A fitted model's guesses:

When Cs<sub>3</sub>GdMgHfO<sub>6</sub> (C2, No. 5) is calculated with ML-r2SCAN, the V/N is 18 A^3/atom.

We ran ML-r2SCAN+rVV10 on YSrRh (R-3m, No. 166) and found that its V/N is 32 A^3/atom.

When Nb<sub>3</sub>Te<sub>4</sub>S<sub>2</sub> (C2/m, No. 12) is calculated with ML-r2SCAN+rVV10, the V/N is 25 A^3/atom.

When YScAs (I4/mmm, No. 139) is calculated with ML-r2SCAN, the V/N is 22 A^3/atom.

We ran ML-r2SCAN on Sc3Ti4Ir6Rh19 (P4/mmm) and found that its V/N is 14 A^3/atom.

We ran ML-r2SCAN on Ca<sub>2</sub>AuZn<sub>3</sub>Si<sub>4</sub> (P-4m2, No. 115) and found that its V/N is 18 A^3/atom.

We ran ML-r2SCAN on CaYZrUMn<sub>8</sub> (P1, No. 1) and found that its V/N is 18 A^3/atom.

When Ag<sub>2</sub>NiPt<sub>3</sub> (R-3m, No. 166) is calculated with ML-r2SCAN, the V/N is 15 A^3/atom.

We ran ML-r2SCAN on KNaMn<sub>4</sub>Te<sub>8</sub> (R-3m, No. 166) and found that its V/N is 30 A^3/atom.

We ran ML-r2SCAN on Pd<sub>2</sub>Au<sub>6</sub>Ga (P-1, No. 2) and found that its V/N is 17 A^3/atom.

When KAu(NO3)4 (P21/c) is calculated with ML-r2SCAN, the V/N is 14 A^3/atom.

We ran ML-r2SCAN+rVV10 on CsIn<sub>3</sub>Cl<sub>8</sub> (P-3m1, No. 164) and found that its V/N is 34 A^3/atom.

When ThRuPO (P4/nmm) is calculated with ML-r2SCAN, the V/N is 16 A^3/atom.

When Tl<sub>4</sub>SiSe<sub>4</sub> (P2<sub>1</sub>/c, No. 14) is calculated with ML-r2SCAN+rVV10, the V/N is 30 A^3/atom.

When AlSi<sub>2</sub>S (R-3m, No. 166) is calculated with ML-HSE06, the V/N is 22 A^3/atom.

When KTmGe (Pnma) is calculated with ML-r2SCAN, the V/N is 32 A^3/atom.